* KHC4O4F2 (space group P1): ML-r²SCAN shifted to the HSE06 gap energy at which direct absorption first reaches 1 per micrometre 5.0 eV
* Na2BaPuO4 (space group #10): ML-r²SCAN shifted to the HSE06 gap energy at which direct absorption first reaches 1 per micrometre 3.4 eV
* Rb2TiSO6 (space group R3): ML-r²SCAN shifted to the HSE06 gap energy at which direct absorption first reaches 1 per micrometre 4.6 eV
* Na5MoO4N (space group #63): ML-r²SCAN shifted to the HSE06 gap energy at which direct absorption first reaches 1 per micrometre 4.3 eV
* Na2Ca(SO4)2 (space group #166): ML-r²SCAN shifted to the HSE06 gap energy at which direct absorption first reaches 1 per micrometre 8.6 eV
* BaSr2Cr2O8 (space group #5): ML-r²SCAN+U shifted to the HSE06 gap energy at which direct absorption first reaches 1 per micrometre 2.3 eV
* Hf3Ti7Ge10F60 (space group #12): ML-r²SCAN shifted to the HSE06 gap energy at which direct absorption first reaches 1 per micrometre 3.8 eV
* Ba4VInAsBr5 (space group #1): ML-r²SCAN+rVV10 shifted to the HSE06 gap energy at which direct absorption first reaches 1 per micrometre 1.6 eV
* Rb2PaI2Br4 (space group #12): ML-r²SCAN+rVV10 shifted to the HSE06 gap energy at which direct absorption first reaches 1 per micrometre 4.4 eV
* C10H18S6Zn (space group #14): ML-r²SCAN+rVV10 shifted to the HSE06 gap energy at which direct absorption first reaches 1 per micrometre 4.2 eV
* Li7AmCuSi16O38 (space group #2): ML-r²SCAN shifted to the HSE06 gap energy at which direct absorption first reaches 1 per micrometre 5.4 eV
* SrRuVO6 (space group R3): ML-r²SCAN shifted to the HSE06 gap energy at which direct absorption first reaches 1 per micrometre 2.5 eV
* Sr3BiP (space group #62): ML-r²SCAN shifted to the HSE06 gap + spin-orbit coupling energy at which direct absorption first reaches 1 per micrometre 1.1 eV
* Mn5Co2Hg4Rh2O20 (space group #2): ML-r²SCAN+U shifted to the HSE06 gap energy at which direct absorption first reaches 1 per micrometre 1.8 eV
* (NH4)2C8S4F4 (space group C2/m): ML-r²SCAN+rVV10 shifted to the HSE06 gap energy at which direct absorption first reaches 1 per micrometre 3.2 eV
* LaMgBSnO6 (space group #7): ML-r²SCAN+U shifted to the HSE06 gap energy at which direct absorption first reaches 1 per micrometre 5.7 eV
* CsScS4 (space group #125): ML-r²SCAN+rVV10 shifted to the HSE06 gap energy at which direct absorption first reaches 1 per micrometre 2.8 eV
* Sr3AlP3 (space group #14): ML-r²SCAN shifted to the HSE06 gap energy at which direct absorption first reaches 1 per micrometre 2.3 eV
* CrCo2Rh4O9 (space group Fd-3m): ML-r²SCAN+U shifted to the HSE06 gap energy at which direct absorption first reaches 1 per micrometre 2.5 eV
* Cs5CuBi2 (space group #166): ML-r²SCAN+rVV10 shifted to the HSE06 gap energy at which direct absorption first reaches 1 per micrometre 1.6 eV
* Rb2Ge3As3 (space group C2/m): ML-r²SCAN+rVV10 shifted to the HSE06 gap energy at which direct absorption first reaches 1 per micrometre 1.8 eV
* C6H10EuN3S11P2 (space group #15): ML-r²SCAN+rVV10 shifted to the HSE06 gap energy at which direct absorption first reaches 1 per micrometre 1.7 eV
* C20H22I2P2O2 (space group #2): ML-r²SCAN+rVV10 shifted to the HSE06 gap energy at which direct absorption first reaches 1 per micrometre 3.8 eV
* Ag4Co2O5 (space group #14): ML-r²SCAN+U shifted to the HSE06 gap energy at which direct absorption first reaches 1 per micrometre 2.0 eV